Machine-learning estimates, not calculations

crystal  theory  remark  work of separation (WoS) [J m-2]
hexagonal vanadium diboride (101̄1)/cubic SiGe (110) junction  ML-predicted r2SCAN+rVV10  this method failed a lab check: work of separation  2.1